Estimated by a model fitted to DFT

Task: estimate the estimated HSE06 result for indium at a silicon site next to an O_Ge substitution in SiGe, ordered as zinc blende (the real alloy is random) (remark: shallow levels aren't counted).
Answer: position of the 0/-1 level above the VBM 0.74 eV

Task: estimate the ML-HSE06 result for Ta migration by the interstitial mechanism in ZrO2 (P21/c) (monoclinic, charge 0).
Answer: migration enthalpy 2.54 eV

Q: What does ML-HSE06 give for the 1NN complex of a single I atom replacing Se with the H_i defect in zinc-blende ZnSe?
A: The association energy for I_Se(+1) + H_i(+1) → I_Se–H_i(+2) is -0.36 eV.

Task: estimate the ML-predicted HSE06 result for the C_In-Ga_In complex in bixbyite In2O3 (Ia-3) (remark: shallow levels aren't counted).
Answer: +2/+1 level, VBM-referenced 0.63 eV

Task: estimate the surrogate HSE06 result for Mg at a site normally held by Si in the first coordination shell of substitutional As on the O site in alpha-quartz SiO2 (P3221).
Answer: binding energy at E_F = the valence band's top 7.19 eV

Task: estimate the ML-predicted HSE06 result for a complex of substitutional Ag on the Hf sublattice and a Lu atom occupying a Hf site in monoclinic HfO2.
Answer: fixed-charge binding energy for Ag_Hf(-3) + Lu_Hf(-1) → Ag_Hf–Lu_Hf(-4) -0.49 eV

Task: estimate the surrogate HSE06 result for Se_int with charge +2 in β-Ga2O3.
Answer: migration barrier 0.64 eV

Q: What does ML-HSE06 give for the Mg_Ge-V_Ge pair carrying total charge -4 in Ge (diamond-cubic)?
A: The migration barrier is 1.53 eV.

Task: estimate the ML-HSE06 result for Se on Si's site next to interstitial O in 4H-SiC.
Answer: energy gain upon Se_Si(+2) + O_i(0) → Se_Si–O_i(+2) 0.33 eV

Q: What does surrogate HSE06 give for the Ga-on-O substitution paired with the Br-on-O substitution at nearest-neighbour distance in α-BeO (remark: shallow levels aren't counted)?
A: The thermodynamic -1/-2 level above the valence band is 6.98 eV.

Q: What does ML-predicted HSE06 give for interstitial hydrogen beside calcium at a boron site in h-BN (P63/mmc)?
A: The binding energy (positive if they attract) (Fermi level at the conduction band's bottom) is -0.3 eV.

Task: estimate the estimated HSE06 result for a complex of the Ga-on-O substitution and substitutional Al on the O site at nearest-neighbour separation in rhombohedral LaAlO3 (remark: shallow levels aren't counted).
Answer: (-1/-2) level measured from the valence band maximum 4.11 eV

Q: What does estimated HSE06 give for the Al_C-Cr_i complex in C (Fd-3m)?
A: The binding energy (positive if they attract) (Fermi level at the conduction band's bottom) is 0.66 eV.

Task: estimate the estimated HSE06 result for a complex of substitutional Al on the Zr sublattice and K in place of one Hf atom in HfZrO4 (Pc) (an ordered alloy) (remark: shallow levels aren't counted).
Answer: ε(0/-1) above the valence band maximum 1.3 eV

Task: estimate the surrogate HSE06 result for the 1NN complex of one C atom in an interstitial position with a single Mg atom replacing Si in orthorhombic Si2N2O (remark: shallow levels aren't counted).
Answer: thermodynamic +1/0 level above the valence band 1.31 eV

Q: What does ML-estimated HSE06 give for a carbon atom occupying a nitrogen site next to interstitial cobalt in wurtzite GaN (P63mc) (remark: shallow levels aren't counted)?
A: The +1/0 charge-state transition energy above the VBM is 2.11 eV.

Task: estimate the ML-HSE06 result for a nearest-neighbor pair of Ti at a Si site and Te replacing a Si atom in diamond cubic Si (remark: shallow levels aren't counted).
Answer: +2/+1 charge-state transition energy above the VBM 0.66 eV

Q: What does ML-estimated HSE06 give for the 1NN complex of In at a site normally held by Ga with Nb on the Ga sublattice in zinc-blende GaP?
A: The stabilization energy of the pair in In_Ga(0) + Nb_Ga(+2) → In_Ga–Nb_Ga(+2) is 0.04 eV.

Q: What does ML-predicted r2SCAN give for C migration by the interstitial mechanism in AlN (P63mc) (wurtzite, charge 0)?
A: The energy barrier for diffusion (excluding formation) is 1.72 eV.

Task: estimate the surrogate HSE06 result for N on O's site next to Ta on Zn's site in InGaZnO4 (P2/m) (an ordered alloy).
Answer: energy released by the reaction N_O(-1) + Ta_Zn(+3) → N_O–Ta_Zn(+2) 1.75 eV

Q: What does estimated HSE06 give for Ge on Ca's site next to a vacancy of Ca in fluorite CaF2?
A: The binding energy (positive if they attract) (between neutral defects) is 7.9 eV.

Task: estimate the ML-estimated HSE06 result for mobile interstitial Sn carrying total charge +1 in CdTe (F-43m) (zinc-blende).
Answer: migration energy 0.69 eV

Q: What does estimated HSE06 give for a Te_O substitution next to interstitial Li in zincite (ZnO)?
A: The binding energy (positive if they attract) (between neutral defects) is 0.27 eV.

Q: What does ML-r2SCAN give for mobile interstitial Mo in the 0 charge state in zinc-blende GaSb?
A: The kinetic barrier to long-range diffusion is 0.89 eV.

Q: What does surrogate HSE06 give for Y on Ge's site next to interstitial Be in quartz-type GeO2?
A: The binding energy associated with Y_Ge(0) + Be_i(+2) → Y_Ge–Be_i(+2) is 1.05 eV.

Q: What does ML-predicted HSE06 hybrid DFT give for a pair made of a vanadium interstitial defect and a Ge-on-Mg substitution in MgO?
A: The binding energy for (Ge_Mg-vanadium_i)^•• formed from Ge_Mg^× + vanadium_i^•• (positive if bound) is 0.96 eV.

Q: What does ML-predicted HSE06 give for mobile interstitial Sr in charge state +2 in SnO2 (rutile)?
A: The migration barrier is 0.68 eV.

Q: What does ML-estimated HSE06 give for one N atom in place of a host O atom as a nearest neighbour of a single P atom replacing O in θ-Al2O3?
A: The complex binding energy, N_O(0) + P_O(+1) → N_O–P_O(+1) is 1.96 eV.

Q: What does surrogate HSE06 give for interstitial Br diffusion in AlAs (F-43m) (zinc-blende, charge +1)?
A: The energy barrier for diffusion (excluding formation) is 1.35 eV.

Task: estimate the surrogate HSE06 result for a Hf_La substitution next to P on the O site in hexagonal La2O3 (P-3m1).
Answer: binding energy of the complex formed via Hf_La(+1) + P_O(-1) → Hf_La–P_O(0) 0.88 eV

Task: estimate the estimated HSE06 result for a nearest-neighbor pair of Sn replacing a Zn atom and a Mg_Zn substitution in zinc-blende ZnS (F-43m).
Answer: reaction energy gain for Mg_Zn(0) + Sn_Zn(-2) → Mg_Zn–Sn_Zn(-2) 0.11 eV

Q: What does ML-predicted HSE06 give for the 1NN complex of Ge substituting for Si with a vacancy on the Hf sublattice in hafnon, HfSiO4 (remark: shallow levels aren't counted)?
A: The transition level above valence band (-2/-3) is 2.17 eV.